Machine-learning estimates for materials that may not exist:

crystal & method & result \\
\hline
film of cubic ZnS (100) on cubic BaSnO3 (100) & ML-r²SCAN+rVV10 with HSE06 band edges & hole barrier from ZnS into BaSnO3 0.8 eV \\
film of orthorhombic PtO2 (100) on orthorhombic BaCO3 (001) & ML-r²SCAN+rVV10 with HSE06 band edges & hole barrier from PtO2 into BaCO3 -0.3 eV \\